A fitted model's guesses for known or invented materials (not simulated directly).

Within ML-r2SCAN meta-GGA, YSc<sub>3</sub>Al<sub>2</sub>Au<sub>2</sub> [Pmma, #51] is found to have a plasma frequency of 2.75 eV. Within ML-r2SCAN meta-GGA, a neutral Ca-site vacancy (VCa) in double perovskite Ca<sub>2</sub>AlTaO<sub>6</sub> (Ca-rich) is found to have a formation energy of 10.17 eV. Within ML-r²SCAN+rVV10, ScTeSe [Cmcm] is found to have a plasma frequency of 3.62 eV. A Se antisite on the Zn site (SeZn) in MgZn<sub>7</sub>Se<sub>8</sub> [F-43m, #216] was studied in ML-r²SCAN with HSE06 band edges (remark: further charges may be stable), where its transition level above valence band (0/-1) equals 1.92 eV.